Machine-learning estimates, not calculations

B2 VTc (100) on top of cubic SrZrO3 (100) was studied in ML-estimated r²SCAN+rVV10 (remark: this method failed a lab check: work of separation), where its W_sep equals 3.16 J/m². CrB-type TaB (010) on top of CsCl-type ThTe (111) was studied in ML-estimated r²SCAN+rVV10, where its W_sep equals 2.91 J/m². Within ML-estimated r²SCAN+rVV10, TiO2 (101) [I4_1/amd] on top of orthorhombic GeS (100) is found to have a W_sep of 0.34 J/m². Within ML-estimated r²SCAN+rVV10, cubic Nb3Ge (100) on top of pyrochlore Bi2Ru2O7 (111) is found to have a W_sep of 4.04 J/m².